{"compound": "monoclinic K2TiNi5Pd6O20", "space_group": "P2/m", "method": "ML-r²SCAN+U", "electron effective mass m* [mₑ]": 2.26}